Surrogate-model predictions

formula	theory	remark	W_sep [J m-2]
tetragonal CoGa3(001) on a tetragonal Sr2TiO4(001) substrate	ML-r2SCAN+rVV10	this method failed a lab check: work of separation	0.97
TaN(11-20) [P-6m2] on a tetragonal BaSe3(101) substrate	ML-r2SCAN+rVV10	this method failed a lab check: work of separation	2.67
hexagonal TaSi2(0001) on a bcc Cr(111) substrate	ML-r2SCAN+rVV10	-	3.91
P-3m1 MgBr2(0001) on R-3m RbHoSe2(10-14)	ML-r2SCAN+rVV10	-	0.19
Pmmn TaNi3(010) on Pm-3m LaCd(100)	ML-r2SCAN+rVV10	-	3.71
monoclinic TaSb2(001) on a monoclinic MoO2(10-1) substrate	ML-r2SCAN+rVV10	-	2.31
Immm Rb2PtS2(011) on P63/mmc Zr2N2S(0001)	ML-r2SCAN+rVV10	-	0.5
I4/mmm WSi2(101) on I4/mcm TiSb2(101)	ML-r2SCAN+rVV10	-	2.1
Ga(010) on O-ended PtCoO2(0001) (delafossite structure)	ML-r2SCAN+rVV10	this method has passed no lab check, and failed one on pairs that react	3.14
hexagonal NbSi2(10-10) on a hexagonal Ho(0001) substrate	ML-r2SCAN+rVV10	-	3.5
Pd(111)–Ni2Si(210) interface	ML-r2SCAN+rVV10	this method has passed no lab check, and failed one on pairs that react	4.04
cubic LaPb3(110) on a cubic TmAu(110) substrate	ML-r2SCAN+rVV10	-	1.86
Pmmn Cu3Al(001) on Pmn21 Cu2CdSiSe4(010)	ML-r2SCAN+rVV10	this method failed a lab check: work of separation	0.98
tetragonal TiGa3(101) on a monoclinic HgCdO2(100) substrate	ML-r2SCAN+rVV10	this method failed a lab check: work of separation	2.47
tetragonal BaZrN2(001) on a tetragonal Ba2CaWO6(001) substrate	ML-r2SCAN+rVV10	-	2.4
rhombohedral RbTmO2(0001) on an orthorhombic BaMgF4(010) substrate	ML-r2SCAN+rVV10	-	0.29